# Estimates from a network trained on simulations for possibly hypothetical materials

When B on the Ge site in GeO2 (No. 152) is calculated with ML-hybrid DFT (HSE06) (remark: further charges may be stable), the acceptor level (-/0) above Ev is 1.8 eV. We ran ML-r2SCAN with HSE06 band edges on Li on the Cd site in Cd3HgS4 (No. 215) (remark: further charges may be stable) and found that its acceptor level (-/0) above Ev is 0.1 eV. We ran ML-hybrid DFT (HSE06) on a Fe monovacancy in CaFeSi2O6 (No. 15) (remark: further charges may be stable) and found that its acceptor level (-/0) above Ev is 2.0 eV. We ran ML-r2SCAN with HSE06 band edges on a Se-on-Ga antisite defect in Li3SrGaSe4 (No. 62) (remark: further charges may be stable) and found that its acceptor level (-/0) above Ev is 1.4 eV. When Mg on the Ga site in Ca3Ga2As4 (No. 15) is calculated with ML-r2SCAN with HSE06 band edges (remark: further charges may be stable), the acceptor level (-/0) above Ev is 0.0 eV. We ran ML-DD-RSH-CAM on Ni on the Zn site in SrCaZnP2 (No. 36) (remark: further charges may be stable) and found that its acceptor level (-/0) above Ev is 0.8 eV. We ran ML-hybrid DFT (HSE06) on Si on P's site in SrGe2P2 (P42mc) (remark: further charges may be stable) and found that its acceptor level (-/0) above Ev is 0.4 eV. When N on S's site in Ag2SnTeS2 (Imm2) is calculated with ML-DD-RSH-CAM (remark: further charges may be stable), the acceptor level (-/0) above Ev is 0.6 eV. We ran ML-r2SCAN with HSE06 band edges on a C-on-H antisite defect in C17H14FeO3 (No. 2) (remark: further charges may be stable) and found that its acceptor level (-/0) above Ev is 2.6 eV. When a Ga monovacancy in GaP2 (No. 15) is calculated with ML-r2SCAN with HSE06 band edges (remark: further charges may be stable), the acceptor level (-/0) above Ev is 0.5 eV. When interstitial O in CaGaO(BO3) (Ccc2) is calculated with ML-r2SCAN with HSE06 band edges (remark: further charges may be stable), the acceptor level (-/0) above Ev is 3.0 eV. When interstitial Ge in Sr2Ge (Pnma) is calculated with ML-r2SCAN with HSE06 band edges (remark: further charges may be stable), the acceptor level (-/0) above Ev is 0.6 eV.